Surrogate-model predictions

Q: What does ML-predicted hybrid DFT (HSE06) give for the Fe–Nb complex (Fe_B–Nb_B) in c-boron nitride (remark: shallow levels aren't counted)?
A: The (2+/1+) CTL below the CBM is 3.79 eV.

Q: What does estimated hybrid DFT (HSE06) give for the Sr–Ti complex (Sr_Al–Ti_Al) in alpha-alumina (space group #167) (remark: shallow levels aren't counted)?
A: The (1+/0) CTL below the CBM is 7.33 eV.

Q: What does ML-predicted hybrid DFT (HSE06) give for the vacancy–Cl complex (V_Al–Cl_i) in aluminum nitride (AlN) (remark: shallow levels aren't counted)?
A: The (1+/0) CTL below the CBM is 4.22 eV.

Q: What does ML-predicted hybrid DFT (HSE06) give for the Ta–Ti complex (Ta_Hf–Ti_Hf) in polar orthorhombic hafnium oxide (space group #29) (remark: shallow levels aren't counted)?
A: The (2-/3-) CTL below the CBM is 0.65 eV.

Task: estimate the ML-predicted hybrid DFT (HSE06) result for the Cl–Hf complex (Cl_N–Hf_Ga) in gallium nitride (GaN) (remark: shallow levels aren't counted).
Answer: (3+/1+) CTL below the CBM 0.81 eV

Task: estimate the surrogate hybrid DFT (HSE06) result for the Ag–In complex (Ag_Ga–In_Ga) in β-gallium oxide (remark: shallow levels aren't counted).
Answer: (2+/1+) CTL below the CBM 4 eV

Task: estimate the ML-predicted hybrid DFT (HSE06) result for B on C's site next to Ge on Si's site in 3C-SiC (space group F-43m) (remark: shallow levels aren't counted).
Answer: (1+/0) CTL below the CBM 2.07 eV

Q: What does ML-hybrid DFT (HSE06) give for I on O's site next to N on O's site in cubic Y2O3 (space group Ia-3) (remark: shallow levels aren't counted)?
A: The (3+/2+) CTL below the CBM is 4.1 eV.

Task: estimate the surrogate hybrid DFT (HSE06) result for the Ni–Zn complex (Ni_Ga–Zn_Ga) in gallium arsenide (GaAs) (remark: shallow levels aren't counted).
Answer: (0/1-) CTL below the CBM 1.23 eV

Q: What does ML-estimated hybrid DFT (HSE06) give for the W–Cr complex (W_Hf–Cr_i) in ordered Hf0.5Zr0.5O2 (space group #7) (compositionally ordered alloy) (remark: shallow levels aren't counted)?
A: The (2+/1+) CTL below the CBM is 2.34 eV.

Task: estimate the surrogate hybrid DFT (HSE06) result for the As–Be complex (As_Si–Be_Si) in alpha-quartz silica (space group #154) (remark: shallow levels aren't counted).
Answer: (1-/3-) CTL below the CBM 1.42 eV

Q: What does ML-predicted hybrid DFT (HSE06) give for the Lu–Co complex (Lu_In–Co_i) in c-indium oxide (remark: shallow levels aren't counted)?
A: The (2+/1+) CTL below the CBM is 0.64 eV.

Task: estimate the ML-hybrid DFT (HSE06) result for Ta on Ga's site next to interstitial vanadium (V, which isn't a vacancy) in zinc-blende GaSb (space group F-43m) (remark: shallow levels aren't counted).
Answer: (1+/0) CTL below the CBM 0.17 eV

Task: estimate the ML-hybrid DFT (HSE06) result for the Zr–Cu complex (Zr_Zn–Cu_i) in zinc selenide (ZnSe) (remark: shallow levels aren't counted).
Answer: (1+/0) CTL below the CBM 0.12 eV

Task: estimate the estimated hybrid DFT (HSE06) result for the Ba–Mn complex (Ba_Zn–Mn_i) in IGZO (InGaZnO4) (space group #10) (compositionally ordered alloy) (remark: shallow levels aren't counted).
Answer: (3+/2+) CTL below the CBM 1.91 eV

Task: estimate the ML-hybrid DFT (HSE06) result for the Al–C complex (Al_Zr–C_Zr) in m-zirconia (remark: shallow levels aren't counted).
Answer: (2+/1+) CTL below the CBM 4.58 eV

Q: What does ML-estimated hybrid DFT (HSE06) give for the C–Na complex (C_Al–Na_Al) in rhombohedral lanthanum aluminate (remark: shallow levels aren't counted)?
A: The (0/1-) CTL below the CBM is 4.23 eV.

Q: What does surrogate hybrid DFT (HSE06) give for Cd on Ga's site next to Ta on Ga's site in CuAu-I ordered InGaAs2 (space group P-4m2) (an ordered alloy) (remark: shallow levels aren't counted)?
A: The (1+/0) CTL below the CBM is 0 eV.

Task: estimate the ML-hybrid DFT (HSE06) result for the Sr–Cr complex (Sr_C–Cr_i) in carbon (C) (space group #227) (remark: shallow levels aren't counted).
Answer: (1+/0) CTL below the CBM 3.09 eV

Q: What does estimated hybrid DFT (HSE06) give for the As–Si complex (As_O–Si_Ti) in anatase titanium dioxide (space group #141) (remark: shallow levels aren't counted)?
A: The (5+/3+) CTL below the CBM is 1.3 eV.

Q: What does ML-estimated hybrid DFT (HSE06) give for interstitial Cr next to interstitial Li in beta-Si3N4 (space group P63/m) (remark: shallow levels aren't counted)?
A: The (3+/2+) CTL below the CBM is 5.06 eV.